Estimates, from a fitted model

# ML-estimated bulk modulus B [GPa]; ML-estimated enthalpy of formation from the elements [eV/atom]; ML-estimated total thermal conductivity [W/mK]
MnN₀.₈₁₉Br₀.₀₉₁ | 130, -0.48, 9.7
Al₂Nb | 140, -0.40, 25.7
ordered Ta₀.₅Nb₀.₅AsO₄ | 63, -2.25, 1.72
LiMgCo₂Sn₂P₅ | 80, -0.44, 6.8
SrV₂Bi₂ | 47, -0.33, 2.62
Pd2W3N | 350, -0.17, 18.7
Hf0.59Y0.41O1.909 (Fm-3m) | 180, -3.87, 2.42
Ho₃AlO₆ | 160, -3.84, 3.95
Zn0.91SeFe0.09 | 62, -0.81, 4.46
tetragonal YAgS₂ (#109) | 64, -1.55, 1.24
CuTeRuS | 100, -0.36, 5.7
Be₃Ga₂Si₆O₁₈ | 170, -2.98, 8.8